Estimates, from a fitted model

Each compound, then its ML-estimated band gap [electronvolts]
Cu6PS5Cl0.04Br0.96 | 2.2
Cs₂AgBi₀.₆₄Sb₀.₃₆Br₆ | 2.1
LiAl4InGe | 0.67
Nd₁₂In₃Fe₂Sb₃S₂₉ | 1.3
Zn₀.₀₁Cd₀.₉₉Te | 1.5
B₀.₇₇Ga₀.₂₃As₀.₈P₀.₂ | 1.8
Ce₁₅Al₅.₆B₂.₄N₂₅ | 2.8
Cu₁.₈Ag₀.₂ZnSnS₄ | 1.5
Lu₀.₇₉Er₀.₂₁VO₄ | 3.7
Cu₆S₅ClN | 1.6
SbBrO | 3.0
Ba(BSe₂)₂ | 2.9
EuK₁₂Br₃O₆ | 2.4
K₂O₃Pt | 1.4
W₀.₇₅Sn₀.₂₅S₂ | 1.4
Sb₀.₇₅Bi₀.₂₅I (C2/m) | 0.73
ZnGa₂Se₃.₃₂Te₀.₆₈ | 2.2
K3Zn2Ga3S8 | 3.5
Li₂SrSiS₄ | 4.3
Zr0.5Hf0.5Cl2 | 1.5
Cs3.8Rb0.2Cu3Bi9S17 | 0.65
Ir₁.₉Ru₀.₁Sn₃Se₃ | 0.48
Cs₂H₆PbO₆ (R3̄) | 3.3
DyNiO₃ | 0.40